formula  theory  VBO (film − the substrate) [eV]
BaSnO3 (100)/rhombohedral CuAlO2 (11-20) interface, fit 2  ML-r²SCAN+rVV10 with HSE06 band edges  -2.03
ThSiO4 (110)/GaAs (110) interface  ML-r²SCAN+rVV10 with HSE06 band edges  -4.05
CaHBr (001)/Cu3NbS4 (110) interface  ML-r²SCAN+rVV10 with HSE06 band edges  -2.11
ZnCr2O4 (100)/Bi2Rh4O9 (010) [Pbam] interface  ML-r²SCAN+rVV10 with HSE06 band edges  -0.89
CsCuO (110)/monoclinic BiVO4 (110) interface  ML-r²SCAN+rVV10 with HSE06 band edges  2.08
NaCl (100)/CdF2 (111) interface  ML-r²SCAN+rVV10 with HSE06 band edges  1.54
Cmcm InBr(010) on Cmcm Sr3Sn2O7(100)  ML-r²SCAN+rVV10 with HSE06 band edges  2.45
NaF (100)/ZnSe (110) interface  ML-r²SCAN+rVV10 with HSE06 band edges  -3.87
LaSeF (0001)/rhombohedral Al2O3 (01-12) interface  ML-r²SCAN+rVV10 with HSE06 band edges  2.34
MgBr2 (0001)/AlF3 (0001) interface  ML-r²SCAN+rVV10 with HSE06 band edges  5.33
CsH (100)/Ba4Ta2O9 (0001) interface  ML-r²SCAN+rVV10 with HSE06 band edges  1.38
Fm-3m Cs2PtCl6(111) on F-43m BeSe(110)  ML-r²SCAN+rVV10 with HSE06 band edges  -1.39